Values estimated by a neural network for real and hypothetical materials:

With ML-r²SCAN, we obtain for the a-HfO2–Hf3Pb interface, with 2 interfacial O atoms per nm² (remark: a learned potential made the glass) a unrelaxed work of separation of 3.25 J/m². With ML-r²SCAN, we obtain for the a-SiO2–WZr interface (remark: a learned potential made the glass) a unrelaxed work of separation of 2.75 J/m². With ML-r²SCAN, we obtain for the a-ZrO2–Os3Ni interface (remark: a learned potential made the glass) a unrelaxed work of separation of 2.20 J/m². With ML-r²SCAN, we obtain for crystalline IrAlN2 on amorphous SiO2 (remark: a learned potential made the glass) a unrelaxed work of separation of 1.28 J/m².